Crystal  Symmetry  Functional  Cohesive energy [eV/atom]
C32H26MnF6N4O6  P-1  ML-r2SCAN+rVV10  5.12
TaWIr6  P4/mmm  ML-DFT-r2SCAN  7.82
RbNaInF5  C2/c  ML-DFT-r2SCAN  4.01
monoclinic C3ReZn2  C2/c, No. 15  ML-DFT-r2SCAN  5.23
TaBi4Pd15  P-6  ML-DFT-r2SCAN  4.18
Tl2Sr2US6  C2/m  ML-r2SCAN+rVV10  4.54
hexagonal BaPRh  P-6m2, No. 187  ML-DFT-r2SCAN  4.60
BaYFeGe2  P4/m  ML-DFT-r2SCAN  4.23